ML-r²SCAN predicts that Ce2PaZn5SN7 [P3] has an electron effective mass of 19.5 m_e.
ML-r2SCAN+rVV10 predicts that Rb2AuAs2 [Cmcm] has a formation energy of -0.52 eV/atom.
ML-r²SCAN gives Co3Ga2 [P4/mbm] a bulk modulus of 166 GPa.
ML-r2SCAN+rVV10 gives monolayer BiOBr on TaS2 a unrelaxed work of separation of 0.23 J/m².
ML-r2SCAN+rVV10 with HSE06 band edges predicts that cubic K2O (111) covered by cubic NbO (110) (remark: this method failed a lab check) has an electron barrier of 0.86 eV.
ML-r²SCAN predicts that Cd4Te3O11(TeO3) [P-1] has an estimated band gap of 2.64 eV.
ML-r2SCAN with HSE06's shift predicts that melt-quenched amorphous AlO0.629N0.581 (remark: a learned potential made the glass; this method failed a lab check) has an estimated Tauc gap of 4.15 eV.
ML-r2SCAN with HSE06's shift predicts that amorphous Al40Si37B23 oxide (remark: a learned potential made the glass; this method failed a lab check) has an estimated Tauc gap of 6.70 eV.